According to ML-r2SCAN, Y₂P₄Se₁₃ (space group No. 143) has a largest thickness coupling k2 of 0.63 %.